crystal; space group; functional; remark; highest phonon wavenumber at q = 0 (without LO–TO splitting) [cm-1]
monoclinic Mo4WCu5Sr10O30; C2/m, no. 12; ML-r²SCAN+U; without LO-TO splitting; 868
triclinic ZrSrNSF; P-1, no. 2; ML-DFT-r2SCAN; without LO-TO splitting; 719
V15SbP64; C2; ML-r²SCANh; without LO-TO splitting; 525
Rb3SiTe3; C2/m; ML-r²SCAN+rVV10; without LO-TO splitting; 414
triclinic C11H12O5N2; P1, no. 1; ML-DFT-r2SCAN; without LO-TO splitting; 3326
triclinic Sr2Mg6H30Ir4Pt; P-1, no. 2; ML-DFT-r2SCAN; without LO-TO splitting; 2433
monoclinic GeAs2P2RuO14; Pc, no. 7; ML-DFT-r2SCAN; without LO-TO splitting; 1141
monoclinic AlGa2LiTe3; P2/c, no. 13; ML-r²SCAN+rVV10; without LO-TO splitting; 389
rhombohedral SnGeTeSe; R3m, no. 160; ML-r²SCAN+rVV10; without LO-TO splitting; 173
orthorhombic Zn2BeZrCs2Se6; Fddd, no. 70; ML-DFT-r2SCAN; without LO-TO splitting; 467
rhombohedral Na9Li3Fe6As8O32; R3, no. 146; ML-r²SCAN+U; without LO-TO splitting; 883
monoclinic CaSeO3·2H2O; P21/c, no. 14; ML-r²SCAN+U; without LO-TO splitting; 3646
monoclinic Ga2BeSm2O7; P21/c, no. 14; ML-DFT-r2SCAN; without LO-TO splitting; 879
orthorhombic LiHCF3; P212121, no. 19; ML-DFT-r2SCAN; without LO-TO splitting; 2903
orthorhombic Cs2As2S3O3; Pnma, no. 62; ML-r²SCAN+rVV10; without LO-TO splitting; 930
TiGeS2O8; P4/mmm; ML-DFT-r2SCAN; without LO-TO splitting; 1135
triclinic Na3AlGa2O6; P-1, no. 2; ML-DFT-r2SCAN; without LO-TO splitting; 789
orthorhombic NaSb2Se3; Cmcm, no. 63; ML-r²SCAN+rVV10; without LO-TO splitting; 217
Hg2GeTe4; Pm; ML-HSEsol; without LO-TO splitting; 231
orthorhombic Sc9Ba4Sb3Se15; Pna21, no. 33; ML-r²SCAN+rVV10; without LO-TO splitting; 305
monoclinic PtDyF7; P21, no. 4; ML-r²SCAN0; without LO-TO splitting; 687
cubic MnTe; Fm-3m, no. 225; ML-r²SCAN+rVV10; without LO-TO splitting; 126
trigonal LaLiS2; P-3m1, no. 164; ML-DFT-r2SCAN; without LO-TO splitting; 329
rhombohedral In2NaKS4; R-3m, no. 166; ML-HSEsol; without LO-TO splitting; 316
ZnBe3MoN4; R3m; ML-DFT-r2SCAN; without LO-TO splitting; 906
ScIn3; Pm-3m; ML-DFT-r2SCAN; without LO-TO splitting; 184
orthorhombic CrRbF4; Pbcm, no. 57; ML-r²SCAN+U; without LO-TO splitting; 640
triclinic MgV2P2O8Cl2; P1, no. 1; ML-r²SCAN+U; without LO-TO splitting; 1135
hexagonal PbK2Si3O9; P63/m, no. 176; ML-r²SCAN+rVV10; without LO-TO splitting; 1147
triclinic Ta2TiO7; P1, no. 1; ML-r²SCAN+U; without LO-TO splitting; 951
orthorhombic GaLaSrO4; Cmcm, no. 63; ML-DFT-r2SCAN; without LO-TO splitting; 719
CdZn15O16; Cm; ML-r²SCANh; without LO-TO splitting; 565